Estimated by a model fitted to DFT

## Cmc21 MoP2(010) on Pnma Ni3B(001)
ML-predicted r2SCAN+rVV10 results
ideal work of separation: 4.23 J/m²

## Pm-3m ScRh3(110) on P213 ZrOS(110)
ML-predicted r2SCAN+rVV10 results
remark: this method failed a lab check: work of separation
ideal work of separation: 2.37 J/m²

## Cmcm Pd3Te2(110) on F-43m GaAs(111)A
ML-predicted r2SCAN+rVV10 results
remark: this method failed a lab check: work of separation
ideal work of separation: 1.62 J/m²

## body-centered tetragonal In (001) on cubic CsPbF3 (100)
ML-predicted r2SCAN+rVV10 results
remark: this method failed a lab check: work of separation
ideal work of separation: 0.37 J/m²

## cubic SrPd2 (110) on rhombohedral BaTiO3 (11-20)
ML-predicted r2SCAN+rVV10 results
remark: this method failed a lab check: work of separation
ideal work of separation: 1.32 J/m²

## Chevrel-phase Mo3Te4 (10-11) on cubic BeSe (110)
ML-predicted r2SCAN+rVV10 results
remark: this method failed a lab check: work of separation
ideal work of separation: 0.29 J/m²

## Al3Sc (111) on top of PtSi (210)
ML-predicted r2SCAN+rVV10 results
remark: this method has passed no lab check, and failed one on pairs that react
ideal work of separation: 2.47 J/m²

## hexagonal TiB2 (10-11) on hexagonal Ta3AlC2 (0001)
ML-predicted r2SCAN+rVV10 results
ideal work of separation: 4.82 J/m²